Estimates, from a fitted model

# ML-estimated a lattice parameter [ångströms]; ML-estimated Debye temperature [K]; ML-estimated volume per atom [Å³]
NdCdAu (P-62m): 7.7 186 23.5
AlGa(CuSe2)2 (I-42d): 5.60 270 21.6
NaCdSb (P6_3mc): 4.71 177 27.0
Ba2NF (I4_1/amd): 5.59 220 23.1
ZnNiGe (P4/nmm): 4.00 347 14.19
Ce3PI3 (I4_132): 11.9 158 34.2
Hf0.7Sc0.3 (P6_3/mmc): 3.62 247 23.1
H4PbPt3BrO2 (P4_12_12): 7.3 180 13.99
Eu0.9Ba0.1O (Fm-3m): 5.96 334 17.52
Bi3Pd2 (P-3m1): 4.63 153 23.9
BaNiSe2 (P4/nmm): 4.98 238 24.4
CaFe1.49Rh0.51Si2 (I4/mmm): 4.19 413 15.96
Ca2PtP3 (P6/mmm): 6.4 335 20.3
HoBi2Ga (P6/mmm): 6.6 159 27.4
Nb0.26Ta0.74Se2 (P6_3/mmc): 3.43 205 21.7
Gd2MgSi2 (P4/mbm): 7.3 350 22.1
Co19Cr19Cu9Al19Ni34 (Fm-3m): 4.25 431 11.96
Pr2MgSi2 (P4/mbm): 7.4 351 23.8
K2SnCO5 (P4/nmm): 5.98 336 14.71
GdDyV2O8 (I4_1/amd): 7.2 399 13.64
AsAuMn (P63/mmc): 4.06 186 17.96
Nb2InZr (P6_3/mmc): 4.45 258 19.82
Li0.2K0.8NbIn0.032O3 (R3c): 6.30 448 13.03
K2CdGeTe4 (I-42m): 8.8 149 32.9